Estimates, from a fitted model

Columns: ML-estimated Debye temperature [kelvin]; ML-estimated total thermal conductivity [W m⁻¹ K⁻¹]; ML-estimated bulk modulus B [gigapascals]
Lu<sub>0.4</sub>Sc<sub>0.6</sub>LiSi, 451 3.03 70
LaP<sub>2</sub>Rh<sub>2</sub>, 356 12.1 140
Y2Ni4O9, 482 4.09 170
Y(Si<sub>2</sub>Sb)<sub>4</sub>, 341 10.5 70
Li2TiPd, 273 30.4 60
Mn<sub>2</sub>As<sub>0.93</sub>Bi<sub>0.07</sub>, 277 4.38 78
SmCu2P2, 345 17.0 100